Properties predicted by machine learning for possibly hypothetical materials:

[ML-r2SCAN+rVV10 shifted to the HSE06 gap] TaCs₂Br₂Cl₄ (space group I4/mmm): birefringence at long wavelengths = 0.080
[ML-r²SCAN] Pt₄VTi (space group Im3̄): mean sound speed = 2.68 km/s
[ML-r²SCAN] S₈O₁₆F₁₅ (space group P3̄1m): hole density of states mass = 15.5 m_e
[ML-r2SCAN with HSE06 band edges] Ca₇ZrB₆O₁₈ (space group R3̄), missing O atom (V_O), growth conditions giving the lowest defect formation energy (remark: further charges may be stable): formation energy with Fermi level at valence band top (charge +1) = -1.22 eV